{"compound": "Zr2CuAu(100)", "space_group": "P4mm", "method": "ML-r2SCAN meta-GGA", "work function φ [eV]": 3.56}
{"compound": "La6Zr3AuN7", "space_group": "P2/c", "system": "pair of La_Au and Au_La antisite defects, charge: 0", "method": "ML-r2SCAN meta-GGA", "close anti-site pair energy [eV]": 3.62}
{"compound": "Sr2MgSi", "space_group": "P21/m", "method": "ML-r2SCAN meta-GGA", "bare plasma frequency ωpl [eV]": 1.26}
{"compound": "BaSi4Se9", "space_group": "P-6c2", "system": "interstitial Ba diffusion, ion charge: 2, path: the easiest", "method": "ML-HSE06 on a learned potential's paths", "diffusion energy barrier [eV]": 1.54}